* orthorhombic NaAuGe [Cmce]: ML-r2SCAN+rVV10 density 7.81 g/cm³